Machine-learning estimates, not calculations

Formula  Symmetry  System  Theory  Remark  Result
4H-SiC  -  Mg dopant on a Si site next to a Ba dopant on a Si site  ML-DFT-HSE06  shallow levels aren't counted  E(0/1+) - E$_{VBM}$ 0.37 eV
hexagonal GaN  -  P dopant on a Ga site next to a Ba dopant on a Ga site  ML-DFT-HSE06  shallow levels aren't counted  E(1+/2+) - E$_{VBM}$ 0.37 eV
2H-MoS$_{2}$  P6$_{3}$/mmc, hexagonal  Sb dopant on a Mo site next to a Na dopant on a Mo site  ML-predicted DFT-HSE06  shallow levels aren't counted  E(3−/2−) - E$_{VBM}$ 1.12 eV
zinc-blende ZnS  F-43m  As on S's site next to interstitial S  ML-DFT-HSE06  shallow levels aren't counted  E(1+/2+) - E$_{VBM}$ 0.2 eV
m-HfO$_{2}$  -  Mn in an interstitial position next to Li in an interstitial position  surrogate DFT-HSE06  shallow levels aren't counted  E(1+/2+) - E$_{VBM}$ 3.22 eV
zircon-type HfSiO$_{4}$  -  P dopant on a Si site next to a Cl dopant on an O site  ML-DFT-HSE06  shallow levels aren't counted  E(2−/0) - E$_{VBM}$ 6 eV
tetragonal rutile SnO$_{2}$  -  Mn in an interstitial position next to an In dopant on a Sn site  ML-estimated DFT-HSE06  shallow levels aren't counted  E(2+/3+) - E$_{VBM}$ 1.04 eV
zinc-blende GaAs  -  Cr in an interstitial position next to a P dopant on an As site  ML-predicted DFT-HSE06  shallow levels aren't counted  E(0/1+) - E$_{VBM}$ 0.95 eV
θ-Al$_{2}$O$_{3}$  C2/m, monoclinic  Mg dopant on an Al site next to an In dopant on an Al site  ML-estimated DFT-HSE06  shallow levels aren't counted  E(0/1+) - E$_{VBM}$ 0.18 eV
β-Ga$_{2}$O$_{3}$  -  Cr in an interstitial position next to an In dopant on a Ga site  estimated DFT-HSE06  shallow levels aren't counted  E(0/1+) - E$_{VBM}$ 3.75 eV
α-quartz SiO$_{2}$  -  Re dopant on a Si site next to a Ca dopant on a Si site  ML-estimated DFT-HSE06  shallow levels aren't counted  E(1−/0) - E$_{VBM}$ 3.39 eV
zinc-blende InP  -  Se dopant on a P site next to an As dopant on an In site  surrogate DFT-HSE06  shallow levels aren't counted  E(1+/2+) - E$_{VBM}$ 0.02 eV
cubic In$_{2}$O$_{3}$  -  Co in an interstitial position next to a S dopant on an O site  surrogate DFT-HSE06  shallow levels aren't counted  E(1+/2+) - E$_{VBM}$ 1.97 eV
zinc-blende SiGe  F-43m  Sn on Ge's site next to interstitial C, an ordered alloy  ML-estimated DFT-HSE06  shallow levels aren't counted  E(0/1+) - E$_{VBM}$ 0.15 eV
monoclinic ZrO$_{2}$  P2$_{1}$/c, monoclinic  In dopant on a Zr site next to a C dopant on an O site  ML-DFT-HSE06  shallow levels aren't counted  E(3−/0) - E$_{VBM}$ 3.24 eV
wurtzite AlN  P63mc  P on Al's site next to interstitial H  surrogate DFT-HSE06  shallow levels aren't counted  E(3−/1−) - E$_{VBM}$ 5.4 eV
MgO  Fm-3m  As on Mg's site next to interstitial Cl  ML-estimated DFT-HSE06  shallow levels aren't counted  E(1+/2+) - E$_{VBM}$ 2.74 eV
h-BN  P6$_{3}$/mmc, hexagonal  Mg dopant on a B site next to a C dopant on a B site  surrogate DFT-HSE06  shallow levels aren't counted  E(1−/0) - E$_{VBM}$ 4.92 eV
C  Fd-3m  Si on C's site next to interstitial C  estimated DFT-HSE06  shallow levels aren't counted  E(1−/0) - E$_{VBM}$ 3.33 eV
CuAu-I ordered InGaAs2  P-4m2  Ca on In's site next to Nb on In's site, an ordered alloy  estimated DFT-HSE06  shallow levels aren't counted  E(1−/1+) - E$_{VBM}$ 0.56 eV
rutile GeO$_{2}$  P4$_{2}$/mnm, tetragonal  Ge vacancy next to a Li dopant on a Ge site  surrogate DFT-HSE06  shallow levels aren't counted  E(3−/2−) - E$_{VBM}$ 1.99 eV